Estimated by a model fitted to DFT

formula	functional	remark	work of separation [J/m²]
I4/mcm Zr2Ni(101) on P63/mmc WS2(0001)	surrogate r2SCAN+rVV10	this method failed a lab check: work of separation	1.38
cubic Li2Se(111) grown on cubic PbSe(100)	surrogate r2SCAN+rVV10	-	0.35
tetragonal Nb5Ge3(110) grown on hexagonal Mg(10-11)	surrogate r2SCAN+rVV10	-	2.24
Ta(110) deposited on calcium hexaboride-structured LaB6(111)	surrogate r2SCAN+rVV10	this method has passed no lab check, and failed one on pairs that react	3.81
P6/mmm MgB2(10-11) on Pm-3m MgPd(110)	surrogate r2SCAN+rVV10	-	2.45
cubic CeO2(110) grown on tetragonal BaTiO3(100)	surrogate r2SCAN+rVV10	-	1.96
I4/mmm In(001) on P6/mmm LaGa2(0001)	surrogate r2SCAN+rVV10	-	2.03
tetragonal Mn2Au(103) grown on body-centered cubic Mo(110)	surrogate r2SCAN+rVV10	-	4.07
hexagonal AlN(10-10) grown on orthorhombic Ca2Sn(100)	surrogate r2SCAN+rVV10	-	1.54
cubic V3Ge(110) grown on α-Co2Si(100)	surrogate r2SCAN+rVV10	-	5.91
tetragonal BaTiO3(110) grown on tetragonal ZnGeAs2(101)	surrogate r2SCAN+rVV10	-	0.72
tetragonal SrGa4(112) grown on cubic ScAuSn(110)	surrogate r2SCAN+rVV10	this method failed a lab check: work of separation	1.83
NaCl-type InTe(110) grown on hexagonal NbB2(10-11)	surrogate r2SCAN+rVV10	-	1.38
cubic SrS(100) grown on orthorhombic BaBr2(100)	surrogate r2SCAN+rVV10	-	0.34
Ni(001) on NbO(110) (niobium monoxide structure)	surrogate r2SCAN+rVV10	this method has passed no lab check, and failed one on pairs that react	3.81
cubic CaO(100) grown on tetragonal AgAlSe2(103)	surrogate r2SCAN+rVV10	-	0.57
R-3m Ca2Pt3O8(0001) on R-3m B6P(0001)	surrogate r2SCAN+rVV10	-	4.54
P21/m ZrSe3(101) on Pbcm CaNb2O4(100)	surrogate r2SCAN+rVV10	-	1.43
face-centered cubic Pt(100) grown on hexagonal YCuO2(11-22)	surrogate r2SCAN+rVV10	this method failed a lab check: work of separation	1.72
Os(0001) deposited on O-terminated delafossite-structured PtCoO2(0001)	surrogate r2SCAN+rVV10	this method has passed no lab check, and failed one on pairs that react	3.31
cubic Co2MnSi(110) grown on hexagonal WC(10-10)	surrogate r2SCAN+rVV10	-	4.34
body-centered cubic Ta(110) grown on CsCl-type HoMg(110)	surrogate r2SCAN+rVV10	-	3.02
tetragonal Zr5Te4(100) grown on orthorhombic MoO3(100)	surrogate r2SCAN+rVV10	this method failed a lab check: work of separation	1.53
tetragonal Ti5Si4(100) grown on cubic Mo3Si(111)	surrogate r2SCAN+rVV10	-	4.81